Estimated by a model fitted to DFT

Pmmn Cu3Sn(100) on P63/mmc BaNiO3(10-10) by surrogate r²SCAN+rVV10 (remark: this method failed a lab check: work of separation) → work of separation 0.76 J/m²
P42/mnm SnO2(101) on Cmc21 Al4CO4(010) by surrogate r²SCAN+rVV10 → work of separation 2.23 J/m²
P-6m2 NbN(10-11) on P63/mmc Ti2InN(0001) by surrogate r²SCAN+rVV10 → work of separation 4.16 J/m²
Pm-3m Ba3SnO(110) on P6/mmm NbB2(0001) by surrogate r²SCAN+rVV10 → work of separation 1.46 J/m²
I41/amd MoB(001) on Pbam Ti9Se2(010) by surrogate r²SCAN+rVV10 → work of separation 3.11 J/m²
Os(0001) on Li3PO4(010) (lithiophosphate structure) by surrogate r²SCAN+rVV10 (remark: this method failed a lab check: a work of adhesion's change between two substrates) → work of separation 0.81 J/m²
rhombohedral Zr3O (10-11) on top of cubic Cs2TeBr6 (100) by surrogate r²SCAN+rVV10 (remark: this method failed a lab check: work of separation) → work of separation 0.89 J/m²
cubic perovskite-type KMgF3 (110)–Ir (001) interface by surrogate r²SCAN+rVV10 (remark: this method failed a lab check: a work of adhesion's change between two substrates) → work of separation 0.71 J/m²
cubic TiC (100) on top of tetragonal Ga2Te5 (121) by surrogate r²SCAN+rVV10 (remark: this method failed a lab check: work of separation) → work of separation 0.66 J/m²
cubic ThNiSn (110) on top of cubic MgO (100) by surrogate r²SCAN+rVV10 → work of separation 0.71 J/m²
rhombohedral Y2C (0001) on top of orthorhombic KO (111) by surrogate r²SCAN+rVV10 (remark: this method failed a lab check: work of separation) → work of separation 0.3 J/m²
wurtzite-type ZnO (10−10)–Sr (001) interface by surrogate r²SCAN+rVV10 (remark: this method failed a lab check: a work of adhesion's change between two substrates) → work of separation 1.42 J/m²
Pm-3m Cu3Au(100) on Pm-3m UO3(100) by surrogate r²SCAN+rVV10 (remark: this method failed a lab check: work of separation) → work of separation 1.45 J/m²
cubic Fe3O4 (100) on top of cubic NdSe (100) by surrogate r²SCAN+rVV10 → work of separation 2.46 J/m²
cubic Ir3Ge7 (110) on top of tetragonal Cu2HgSiTe4 (110) by surrogate r²SCAN+rVV10 (remark: this method failed a lab check: work of separation) → work of separation 1.3 J/m²
rhombohedral perovskite-type LaAlO3 (10−10)–Pd (001) interface by surrogate r²SCAN+rVV10 (remark: this method failed a lab check: a work of adhesion's change between two substrates) → work of separation 1.24 J/m²
tetragonal TiGa3 (101) on top of rhombohedral NaInSe2 (11-20) by surrogate r²SCAN+rVV10 (remark: this method failed a lab check: work of separation) → work of separation 1.42 J/m²
hexagonal WN (0001) on top of cubic V3Sb (110) by surrogate r²SCAN+rVV10 → work of separation 7.03 J/m²
Pm-3m Pd3Sn(100) on Fm-3m Cu(110) by surrogate r²SCAN+rVV10 → work of separation 3.42 J/m²
R32 Ni3S2(01-12) on Fm-3m GeTe(100) by surrogate r²SCAN+rVV10 (remark: this method failed a lab check: work of separation) → work of separation 1.66 J/m²
P63/mcm Hf5Si3(10-10) on Fm-3m Cu(100) by surrogate r²SCAN+rVV10 → work of separation 3.72 J/m²
cubic MgAg (100) on top of monoclinic CuAl (001) by surrogate r²SCAN+rVV10 → work of separation 2.21 J/m²
orthorhombic Pd3Te2 (010) on top of cubic InTe (111) by surrogate r²SCAN+rVV10 → work of separation 1.53 J/m²
monoclinic MgWO4 (010) on top of cubic BAs (100) by surrogate r²SCAN+rVV10 → work of separation 0.98 J/m²
hexagonal Al5C3N (0001) on top of trigonal SnSe2 (0001) by surrogate r²SCAN+rVV10 → work of separation 0.38 J/m²
hexagonal Ru (0001) on top of monoclinic Ti8Se3 (20-1) by surrogate r²SCAN+rVV10 → work of separation 4.94 J/m²
orthorhombic PtGe2 (010) on top of tetragonal NbIr (101) by surrogate r²SCAN+rVV10 → work of separation 3.09 J/m²
cubic TmAu (100) on top of TiSi2 (001) [Fddd] by surrogate r²SCAN+rVV10 → work of separation 2.91 J/m²
P-3m1 Ba5Nb4O15(0001) on R-3m LiCoO2(0001) by surrogate r²SCAN+rVV10 → work of separation 2.02 J/m²
P-6m2 WC(10-10) on Pm-3m RbCaF3(110) by surrogate r²SCAN+rVV10 (remark: this method failed a lab check: work of separation) → work of separation 0.56 J/m²
cubic NiAl (110) on top of cubic BN (110) by surrogate r²SCAN+rVV10 (remark: this method failed a lab check: work of separation) → work of separation 1.41 J/m²
cubic ZnFe2O4 (100) on top of rhombohedral CuGaO2 (01-12) by surrogate r²SCAN+rVV10 → work of separation 1.37 J/m²